1. (33-1) CoGeS3 surface (Cc, no. 9): ML-r2SCAN+rVV10 IP 5.83 eV
2. HfPmSbO4S (P2_1/c, no. 14): ML-r2SCAN+rVV10 bulk elastic modulus 111 GPa
3. amorphous gallium-silicon-arsenic-tellurium-selenium (13 at.% Ga, 29 at.% Si, 15 at.% As, 35 at.% Te and 8 at.% Se): ML-r2SCAN+D3 (remark: a learned potential made the glass) energy of formation (E_form) -0.09 eV per atom
4. Sc9CaAs4N8 (Cc, no. 9): ML-r2SCAN+rVV10 estimated band gap Eg 0.00 eV
5. C6H6N4O8 (P-1, no. 2): ML-r2SCAN electron effective mass 7.1 m_0
6. Co20NbSe42 (P-3): ML-r2SCAN+rVV10 rigidity modulus 39.2 GPa
7. a-Sn-In-Hf-O (cation ratio Sn:In:Hf = 57:24:19): ML-r2SCAN (remark: a learned potential made the glass) DC dielectric constant 15.8
8. nickel metasilicate (Pnma, no. 62): ML-HSE06 estimated band gap Eg 5.08 eV